| Compound | Symmetry | System | Functional | Formation energy [eV] |
|---|---|---|---|---|
| ZnMgTe2 | P-4m2, #115 | neutral Te-site vacancy, Te-rich chemical potentials | ML-r2SCAN+rVV10 | 3.67 |
| Mg4HfN4 | P-1, #2 | neutral N-site vacancy, N-rich chemical potentials | ML-r²SCAN | 3.34 |
| YZr15O12N13 | R3, #146 | neutral N-site vacancy, N-rich chemical potentials | ML-r²SCAN | 2.76 |
| Zn2CuGa | P4/mmm, #123 | neutral Cu-site vacancy, Cu-rich chemical potentials | ML-r²SCAN | 0.07 |
| Ba3Ta4NbTe15 | P4/mbm, #127 | neutral Te-site vacancy, Te-rich chemical potentials | ML-r²SCAN | 1.52 |
| Ba3Ga2Sn2 | Immm, #71 | neutral Ba-site vacancy, Ba-rich chemical potentials | ML-r²SCAN | 2.51 |
| TiIr2 | Cmcm, #63 | neutral Ir-site vacancy, Ir-rich chemical potentials | ML-r²SCAN | 2.22 |
| AlGa7Sb8 | F-43m | neutral Sb vacancy, Sb-rich | ML-r2SCAN+rVV10 | 3.26 |
| Sn3In5 | Cmcm, #63 | neutral Sn-site vacancy, Sn-rich chemical potentials | ML-r²SCAN | 0.13 |
| AcTiAsO2 | Cmcm, #63 | neutral O-site vacancy, O-rich chemical potentials | ML-r²SCAN | 5.69 |
| Ti4Sb7Se17 | P1, #1 | neutral Se-site vacancy, Se-rich chemical potentials | ML-r2SCAN+rVV10 | 1.56 |
| SrPAgSe3 | P2_1/m, #11 | neutral Sr-site vacancy, Sr-rich chemical potentials | ML-r2SCAN+rVV10 | 5.32 |
| As2Se3 | P21/c | neutral Se vacancy, Se-rich | ML-r2SCAN+rVV10 | 1.07 |
| TcFe8 | I4/mmm, #139 | neutral Fe-site vacancy, Fe-rich chemical potentials | ML-r²SCAN | 1.86 |
| TiVCAs | P6_3mc, #186 | neutral vanadium-site vacancy, V-rich chemical potentials | ML-r²SCAN | 3.80 |
| LiLaS2 | C2/c | neutral S vacancy, S-rich | ML-r2SCAN+rVV10 | 4.74 |
| La2TaVO6 | P21/c | neutral O vacancy, O-rich | ML-r²SCAN | 6.17 |
| Sr2Ga(PO4)(OH)4 | I-4 | neutral O vacancy, O-rich | ML-r²SCAN | 3.78 |
| ScOF | Fddd | neutral O vacancy, O-rich | ML-r²SCAN | 6.76 |
| AlAg3PAu10 | R3m, #160 | neutral P-site vacancy, P-rich chemical potentials | ML-r²SCAN | 0.27 |
| C15H13N3 | P-1, #2 | neutral N-site vacancy, N-rich chemical potentials | ML-r²SCAN | 1.23 |
| Zr2Ag7 | Cmcm, #63 | neutral Zr-site vacancy, Zr-rich chemical potentials | ML-r²SCAN | 1.90 |
| TaPO5 | Ama2, #40 | neutral O-site vacancy, O-rich chemical potentials | ML-r²SCAN | 4.19 |
| HfNbNi6 | Pmm2, #25 | neutral Hf-site vacancy, Hf-rich chemical potentials | ML-r²SCAN | 4.07 |
| Rb2Cd2GeTe4 | Ibam | neutral Cd vacancy, Cd-rich | ML-r²SCAN | 1.51 |
| La2ScAlO6 | P2_1/c, #14 | neutral Al-site vacancy, Al-rich chemical potentials | ML-r²SCAN | 12.67 |
| IrPtSi | P4/nmm | neutral Pt vacancy, Pt-rich | ML-r²SCAN | 1.49 |
| Ti6CIn2 | P4_2/mnm, #136 | neutral In-site vacancy, In-rich chemical potentials | ML-r²SCAN | 3.33 |
| Ba3Cu2O5 | P-1 | neutral O vacancy, O-rich | ML-r²SCAN | 2.20 |
| MoCr2PtZn2 | P4mm, #99 | neutral Pt-site vacancy, Pt-rich chemical potentials | ML-r²SCAN | 2.25 |
| CdTi3S6 | I41/amd | neutral S vacancy, S-rich | ML-r²SCAN | 2.77 |
| Ba3FeTa2O9 | P-3m1, #164 | neutral O-site vacancy, O-rich chemical potentials | ML-r²SCAN | 6.28 |